# A fitted model's guesses for materials that may not exist (not simulated directly)

Within ML-DFT (r2SCAN), the (110) surface of Sr3CoO4 (P213) is found to have an ionization energy of 3.0 eV.

amorphous Si90Al10 oxynitride with 24% N was studied in ML-r2SCAN+rVV10 (remark: a learned potential made the glass), where its Young's modulus equals 110 GPa.

Within ML-PBEsol + SOC, WZn (#227) is found to have a phonon-limited resistivity at 300 K of 18 μΩ cm.

Cu3AlAs2 (#38) was studied in ML-r2SCAN+rVV10, where its energy of formation equals -0.1 eV/atom.

A La dopant on a Ba site in BaZrN2 (#129) (in the growth regime where the defect forms most readily) was studied in ML-r2SCAN with HSE06 band edges (remark: further charges may be stable), where its formation energy with Fermi level in mid gap equals -0.8 eV.

The O self-interstitial in ZrTe2O8 (#13) was studied in ML-hybrid DFT (HSE06) (remark: further charges may be stable), where its transition level above valence band (+1/0) equals 2.1 eV.

RhSnAs (#14) was studied in ML-DFT (PBEsol), where its shear modulus equals 52 GPa.

Within ML-r2SCAN+rVV10, a (20-21)-oriented BaZrO3 surface (#194) is found to have a surface energy of 1.4 J/m2.

Within ML-DFT (r2SCAN), the (010) surface of AgGaOS (P21/c) (from the bulk band edges) is found to have an ionization energy of 6.1 eV.

Within ML-hybrid DFT (HSE06), Pu2OsH2 (#166) is found to have an estimated band gap of 0.0 eV.

Na3BrCl3 (P21/m) was studied in ML-r2SCAN+rVV10, where its estimated band gap equals 1.5 eV.

Within ML-DFT (r2SCAN), LaFe2GeB (I212121) is found to have a shear modulus of 57 GPa.

A neutral Pd vacancy in Zr2Pd2P3 (#12) (under palladium-rich conditions) was studied in ML-DFT (r2SCAN), where its defect formation energy equals 1.2 eV.

Within ML-r2SCAN+rVV10 with HSE06 band edges, a La dopant on a Na site in Na4HgSb2 (#166) (in the growth regime where the defect forms most readily) (remark: further charges may be stable) is found to have a formation energy with Fermi level in mid gap of 1.1 eV.

Within ML-r2SCAN+rVV10 with HSE06 band edges, XeF2(101)/cubic PbTiO3(100) is found to have a valence offset (film less substrate) of -2.4 eV.

Ba migration by the vacancy mechanism in BaNi(SO4)2 (R-3) (charge: 2, path: the easiest) was studied in ML-HSE06 on a learned potential's paths, where its migration barrier equals 2.7 eV.

Within ML-DFT (r2SCAN), NaEr(PO4)F (#12) is found to have an electronic permittivity of 2.8.

Within ML-DFT (r2SCAN), the interface between crystalline RhMo and a-Al2O3, with 4.5 O/nm² at the interface (remark: a learned potential made the glass; this method failed a lab check) is found to have an effective work function of 5.1 eV.

Ni(001) on a rhombohedral perovskite-structured LaAlO3(10−14) substrate was studied in ML-r2SCAN+rVV10 with HSE06 band edges, where its electron barrier equals 1.6 eV.

The (110) surface of Li2Mn2GaSe5 (Pm) was studied in ML-DFT (r2SCAN), where its surface energy equals 0.4 J/m2.

Within ML-r2SCAN+rVV10, Rb3AgTe2 (#14) is found to have a hole mass of 7 m_e.

the Hf5Ge3/3C-SiC(110) interface was studied in ML-DFT (r2SCAN), where its interface energy equals 1.9 J/m².

the interface of GaN with Mg0.375Cd0.0625Zn0.5625O, (0001) orientation, at the in-plane lattice constant of AlN was studied in ML-HSE06 + SOC (remark: this method failed a lab check), where its electron barrier from the first layer into the second equals -0.1 eV.

Within ML-DFT (r2SCAN), amorphous Ti16Sb23Se61 (remark: a learned potential made the glass) is found to have a static dielectric constant of 26.

Within ML-DFT (r2SCAN), La5Ag (#123) is found to have a plasma frequency of 3.2 eV.

Within ML-r2SCAN+rVV10, Imma BaAg2(011) on P63/mmc WSe2(0001), fit 2 (remark: this method failed a lab check) is found to have a work of separation of 0.6 J/m².

Fe2Ni5Al (#69) was studied in ML-DFT (r2SCAN), where its plasma frequency equals 5.2 eV.

Within ML-hybrid DFT (HSE06), a (2-1-19)-oriented Mg2SnGe(SO4)6 surface (#146) (from the bulk band edges) is found to have an ionization energy of 10.4 eV.

Within ML-r2SCAN+rVV10, Li(110) on a delafossite-structured PtCoO2(01−12) substrate (remark: this method failed a lab check) is found to have a work of separation of 2.9 J/m².

Within ML-DFT (r2SCAN), the interface between Pt3Sr and a-HfO2, with 7 O/nm² at the interface (remark: a learned potential made the glass) is found to have a unrelaxed work of separation of 2.9 J/m².

Within ML-r2SCAN+U, BiAlO3 (R3c) is found to have a mean linear thermal expansion at 300 K of 9 ppm/K.

Within ML-r2SCAN+rVV10, Si–B–Ca–O–N glass (35.4 at.% Si, 4.8 at.% B, 3.5 at.% Ca, 5.6 at.% O and 50.6 at.% N) (remark: a learned potential made the glass) is found to have a Young's modulus of 212 GPa.